Predictions of a model fitted to DFT for possibly hypothetical materials

When Mg3NpC4 (P2/c) is calculated with ML-DFT (r2SCAN), the lead of parallel spins over the best other order is -26 meV per magnetic atom.

When a neutral Ga vacancy in Ga6Ir2Pd (P-3m1) (Ga-rich) is calculated with ML-DFT (r2SCAN), the unrelaxed formation energy is 1.43 eV.

We ran ML-r2SCAN+rVV10 on Ge4Cr3Se (Cmmm) and found that its interband ε2 (1 eV) is 22.9.

When Ba2Y2O5 (C2/m) is calculated with ML-DFT (r2SCAN), the electron polaron mass is 1.19 m_e.

We ran ML-r2SCAN+rVV10 on Tl4SiGeF12 (P32) and found that its Debye temperature of the mean phonon frequency is 511 K.

When Cs2SeS (P-6m2) is calculated with ML-r2SCAN shifted to the HSE06 gap, the estimated onset above band gap is 0.582 eV.

When Ni3WO6 (Pa-3) is calculated with ML-DFT (r2SCAN), the zero point energy is 67.7 meV/atom.

We ran ML-DFT (r2SCAN) on Pt2Pd2Sn (R-3m) and found that its interband ε2 (3 eV) is 10.0.

We ran ML-DFT (r2SCAN) on Na8Al2Cd2Si4GeSe16 (P2_1/c) and found that its volume is 25.2 Å³ per atom.

When Ga2S3 (Cc) is calculated with ML-hybrid DFT (HSE06), the magnetic moment is 0.000 μB per atom.

When Be7C2N2 (R3m) (at 300 K) is calculated with ML-DFT (r2SCAN), the median speed (heat carriers) is 7.00 km/s.

When Nb2MnZn (C2) is calculated with ML-DFT (r2SCAN), the sunlight absorbed by an opaque piece is 38.6 %.

When ZrNi amorphous alloy (atomic ratio Zr:Ni = 65:35) is calculated with ML-DFT (r2SCAN) (remark: a learned potential made the glass), the mean bond length is 2.982 Å.

When ZrIrPdSn2 (P4/nmm) is calculated with ML-DFT (r2SCAN), the permittivity at 633 nm (ε2) is 17.9.

We ran ML-DFT (r2SCAN) on Zn2Si2As3P (C2) and found that its magnetic moment is 0.000 μB per atom.

When Cr6AgC4 (Cmcm) is calculated with ML-DFT (r2SCAN), the formation energy with spin-orbit coupling is 0.09 eV/atom.